Approximate values: calculated results with some random noise added.

With exchange and correlation described by approximate PBE0, the pairing energy ((Al_La–Hf_La)^+2 formed from Al_La^+1 + Hf_La^+1, energy cost of separating the pair) for a defect pair of a hafnium atom occupying a lanthanum lattice site and an aluminum atom occupying a lanthanum lattice site in hexagonal La2O3 (P-3m1) (remark: the host may rearrange around Al_La–Hf_La(+2)) is about 0.10 eV.
For interstitial hydrogen at the interface of germanium grown on (001)-oriented Si0.25Ge0.75 (sheet concentration of 1.59×10¹⁴ atoms/cm²) (remark: the alloy is an ordered stand-in), we find the approximate r²SCAN segregation energy relative to bulk germanium to be about -0.14 eV.
When Hf on Al's site next to interstitial H in wurtzite AlN (P63mc) is treated with approximate r²SCAN, the metastable (+2/+1) level relative to the valence band maximum is 2.56 eV.
The table lists the approximate HSE06 interfacial segregation energy relative to bulk Si0.75Ge0.25 for an interstitial Li atom at the Si0.75Ge0.25-on-Si(001) interface (sheet concentration of 1.69×10¹⁴ atoms/cm²) (remark: the alloy is an ordered stand-in) as about 0.01 eV.
When C for Si in plane 2 (site 1, with 2 Ge and 2 Si as neighbours) at a contact of amorphous Ti0.50(Si,Ge)0.50 on Si0.5Ge0.5, sample 17 is treated with approximate HSE06+SOC, the E_seg (bulk → site) is about -0.27 eV.
For the 2D migration barrier in the (0 0 1) plane for Ru migration by the interstitial mechanism in SnO (P4/nmm, tetragonal, charge +1, unpaired electrons: 1) (remark: The search reached its limit of time before it had tried every likely hop, so a lower path is likelier than usual), the approximate HSE06 value is 1.11 eV.
The approximate HSE06+SOC number for the E_seg (bulk → site) of P for Ge in the film (site 7, with 4 Ti and 2 Ge as neighbours) at a contact of amorphous Ti0.33(Si,Ge)0.67 on Si0.5Ge0.5, sample 1 is about -1.5 eV.
Approximate HSE06 predicts the ΔE_m for 3D migration for Cl migration by the vacancy mechanism in Al2O3 (R-3c, corundum, on O's site, paired with a vacancy of O, charge +3) to be about 2.56 eV.
Within the approximate PBE0 approximation, the (+1/-1) level relative to the valence band maximum for a defect pair of interstitial oxygen and a germanium atom occupying a lanthanum lattice site in hexagonal La2O3 takes the value about 2.3 eV.
Result for O as an interstitial at the interface of Si0.5Ge0.5 on Si(111) (0.65×10¹⁴ per cm²) (remark: the alloy is an ordered stand-in), approximate r²SCAN level, segregation energy relative to bulk silicon: about -0.33 eV.
If approximate HSE06+SOC is used for the interface of GaSb with AlAs0.125P0.25Sb0.625, pseudomorphic on GaSb(001), the resulting CBM of AlAs0.125P0.25Sb0.625 relative to GaSb is about 0.05 eV.
